Estimates for ideal, clean interfaces

crystal; functional; remark; result
ZnCN₂(110) (I4̄2d) covered by CuGaSe₂(101) (I4̄2d); ML-r2SCAN+rVV10; -; work of interfacial separation 1.09 J m⁻²
HfO₂(101̄) (P2₁/c) covered by Ho(101̄1) (P6₃/mmc); ML-r2SCAN+rVV10; this method failed a lab check: work of separation; work of interfacial separation 2.13 J m⁻²
Ce(001)/wurtzite-structured ZnO(112̄0) stack; ML-r2SCAN+rVV10; this method failed a lab check: a work of adhesion's change between two substrates; work of separation (WoS) 2.42 J m⁻²
CuAu(101) on SrMoO3(110) (cubic perovskite structure); ML-r2SCAN+rVV10; this method has passed no lab check, and failed one on pairs that react; work of separation (WoS) 1.25 J m⁻²
Mo₃Al₂C(100) (P4₁32) covered by NbP(001) (I4₁md); ML-r2SCAN+rVV10; -; work of interfacial separation 4.37 J m⁻²
CaPdF₆(011̄2) (R3̄) covered by MgMoN₂(0001) (P6₃/mmc); ML-r2SCAN+rVV10; -; work of interfacial separation 5.13 J m⁻²
BaBiO₃(101̄) (C2/m) covered by ZnTe(110) (F4̄3m); ML-r2SCAN+rVV10; -; work of interfacial separation 0.95 J m⁻²
GeO₂(100) (P4₂/mnm) covered by CuAu₃(100) (Pm3̄m); ML-r2SCAN+rVV10; this method failed a lab check: work of separation; work of interfacial separation 0.8 J m⁻²
Bi(011̄2) (R3̄m) covered by RuAl(100) (Pm3̄m); ML-r2SCAN+rVV10; -; work of interfacial separation 3.48 J m⁻²
Mo(110)/Ga₂O₃(112̄0) (corundum type) stack; ML-r2SCAN+rVV10; this method failed a lab check: a work of adhesion's change between two substrates; work of separation (WoS) 2.79 J m⁻²
ZrSiO₄(110) (I4₁/amd) covered by BaSiF₆(112̄0) (R3̄m); ML-r2SCAN+rVV10; -; work of interfacial separation 0.32 J m⁻²
Li₃Sb(110) (Fm3̄m) covered by TaC(100) (Fm3̄m); ML-r2SCAN+rVV10; this method failed a lab check: work of separation; work of interfacial separation 1.13 J m⁻²
SrMg₂Bi₂(101̄1) (P3̄m1) covered by WB(001) (I4₁/amd); ML-r2SCAN+rVV10; this method failed a lab check: work of separation; work of interfacial separation 1.18 J m⁻²
VP(101̄0) (P6₃/mmc) covered by NbC(100) (Fm3̄m); ML-r2SCAN+rVV10; -; work of interfacial separation 1.26 J m⁻²
PbI₂(0001) (P6₃mc) [4H polytype] covered by BaS₃(101) (P4̄2₁m); ML-r2SCAN+rVV10; -; work of interfacial separation 0.24 J m⁻²
Ta₂O₅(110) (C2/c) covered by CoPt(100) (P4/mmm); ML-r2SCAN+rVV10; this method failed a lab check: work of separation; work of interfacial separation 1.34 J m⁻²
ThTe(110) (Pm3̄m) covered by SrNbO₃(010) (Pnma); ML-r2SCAN+rVV10; -; work of interfacial separation 1.8 J m⁻²
GeO₂(101̄0) (P3₁21) covered by Mg₃P₂O₈(011) (P2₁/c); ML-r2SCAN+rVV10; -; work of interfacial separation 1.59 J m⁻²
ZnTe(110) (F4̄3m) covered by AlSb(100) (F4̄3m); ML-r2SCAN+rVV10; -; work of interfacial separation 0.68 J m⁻²
Bi₂Te₂Se(0001) (R3̄m) covered by ZnP₂(001) (P4₃2₁2); ML-r2SCAN+rVV10; -; work of interfacial separation 0.33 J m⁻²
I4/mmm MoSi2(001) on Pa-3 MgTe2(100); ML-r2SCAN+rVV10; this method failed a lab check: work of separation; work of interfacial separation 0.83 J m⁻²
Si(100) (Fd3̄m) covered by PrN(100) (Fm3̄m); ML-r2SCAN+rVV10; -; work of interfacial separation 2.67 J m⁻²
Pt(110) (Fm3̄m) covered by Pd₄Se(100) (P4̄2₁c); ML-r2SCAN+rVV10; -; work of interfacial separation 3.82 J m⁻²
NaO(101̄0) (P6̄2m) covered by YMg(110) (Pm3̄m); ML-r2SCAN+rVV10; this method failed a lab check: work of separation; work of interfacial separation 4.43 J m⁻²
P4/mbm Hf3Si2(100) on Fd-3m Ge(111); ML-r2SCAN+rVV10; this method failed a lab check: work of separation; work of interfacial separation 2.76 J m⁻²
RbTmS₂(0001) (R3̄m) covered by TaP(101) (I4₁md); ML-r2SCAN+rVV10; this method failed a lab check: work of separation; work of interfacial separation 0.45 J m⁻²
FePt(100) (P4/mmm) covered by Ta₂C(011̄1) (P3̄m1); ML-r2SCAN+rVV10; -; work of interfacial separation 5.02 J m⁻²
PbS(111) (Fm3̄m) covered by SiTe₂(0001) (P3̄m1); ML-r2SCAN+rVV10; this method failed a lab check: work of separation; work of interfacial separation 0.23 J m⁻²
Fm-3m NiSi2(111) on R-3m RbLuO2(0001); ML-r2SCAN+rVV10; this method failed a lab check: work of separation; work of interfacial separation 0.56 J m⁻²
PdGa(100) (P2₁3) covered by NiGe(001) (Pnma); ML-r2SCAN+rVV10; -; work of interfacial separation 2.23 J m⁻²
InTaO₄(010) (P2/c) covered by SrCaGe(001) (Pnma); ML-r2SCAN+rVV10; -; work of interfacial separation 1.62 J m⁻²
SrTiO₃(110) (Pm3̄m) covered by Zr₅Ge₃(101̄0) (P6₃/mcm); ML-r2SCAN+rVV10; this method failed a lab check: work of separation; work of interfacial separation 2.59 J m⁻²